Estimates for ideal, clean interfaces

| Formula | Method | Remark | Result |
|---|---|---|---|
| CuPd(110) on top of calcium hexaboride-type LaB6(111) | ML-r2SCAN+rVV10 | this method has passed no lab check, and failed one on pairs that react | separation work 2.36 J/m^2 |
| Pm-3m YB6(111) on I4/m Ti5Te4(100) | ML-r2SCAN+rVV10 | - | ideal work of separation (W_sep) 0.61 J/m^2 |
| LaSn3(110) on 1T'-MoTe2(001) | ML-r2SCAN+rVV10 | - | ideal work of separation (W_sep) 0.74 J/m^2 |
| cubic TaN(100) on AlGaN2(010) [wurtzite (10-10)] | ML-r2SCAN+rVV10 | this method failed a lab check: work of separation | ideal work of separation (W_sep) 2.59 J/m^2 |
| Li(110) on Si(110) | ML-r2SCAN+rVV10 | this method failed a lab check: work of separation | ideal work of separation (W_sep) 2.48 J/m^2 |
| YB2(11-20) on La2Si2O7(011) | ML-r2SCAN+rVV10 | this method failed a lab check: work of separation | ideal work of separation (W_sep) 1.78 J/m^2 |
| Cu2SnTe3(010) on BaZrN2(001) | ML-r2SCAN+rVV10 | this method failed a lab check: work of separation | ideal work of separation (W_sep) 0.76 J/m^2 |
| P63mc MoN(10-10) on Pm-3m CsPbBr3(110) | ML-r2SCAN+rVV10 | this method failed a lab check: work of separation | ideal work of separation (W_sep) 1.01 J/m^2 |
| Zn(0001) on top of orthorhombic perovskite-type CaSnO3(001) | ML-r2SCAN+rVV10 | this method failed a lab check: a work of adhesion's change between two substrates | separation work 1.02 J/m^2 |
| Cu(100) on Ti2O3(0001) | ML-r2SCAN+rVV10 | - | ideal work of separation (W_sep) 1.99 J/m^2 |
| TbHg(110) on ScAl3(110) | ML-r2SCAN+rVV10 | - | ideal work of separation (W_sep) 2.17 J/m^2 |
| Ti2N(110) on LaCd(110) | ML-r2SCAN+rVV10 | - | ideal work of separation (W_sep) 2.15 J/m^2 |
| Bi(0001) on top of TiSi-terminated Mn5Si3-type Ti5Si3(0001) | ML-r2SCAN+rVV10 | this method has passed no lab check, and failed one on pairs that react | separation work 1.22 J/m^2 |
| Nb3Si2(100) on Nb2Se3(10-1) | ML-r2SCAN+rVV10 | - | ideal work of separation (W_sep) 1.99 J/m^2 |
| Cmc21 BaZnF4(010) on Fd-3m ZnGa2O4(110) | ML-r2SCAN+rVV10 | - | ideal work of separation (W_sep) 0.83 J/m^2 |
| Ti2AlN(0001) on cubic ZnS(111)A | ML-r2SCAN+rVV10 | this method failed a lab check: work of separation | ideal work of separation (W_sep) 2.49 J/m^2 |
| PtSn(10-11) on Ni5Ge3(110) | ML-r2SCAN+rVV10 | - | ideal work of separation (W_sep) 2.59 J/m^2 |
| YRh2(111) on MgPd(111) | ML-r2SCAN+rVV10 | - | ideal work of separation (W_sep) 2.74 J/m^2 |
| SrSb2O6(10-12) on c-BN(110) | ML-r2SCAN+rVV10 | - | ideal work of separation (W_sep) 1.37 J/m^2 |
| Ni3N(10-11) on CrO2(100) | ML-r2SCAN+rVV10 | - | ideal work of separation (W_sep) 2.5 J/m^2 |
| LaNi2(100) on TlAlF4(001) | ML-r2SCAN+rVV10 | this method failed a lab check: work of separation | ideal work of separation (W_sep) 1.85 J/m^2 |
| Ti3Se4(10-10) on Cu6Sn5(100) | ML-r2SCAN+rVV10 | - | ideal work of separation (W_sep) 1.3 J/m^2 |
| Hf5Si3(10-10) on BiAlO3(11-20) | ML-r2SCAN+rVV10 | this method failed a lab check: work of separation | ideal work of separation (W_sep) 4.12 J/m^2 |
| Ni3C(11-23) on Nb5Te4(100) | ML-r2SCAN+rVV10 | - | ideal work of separation (W_sep) 1.7 J/m^2 |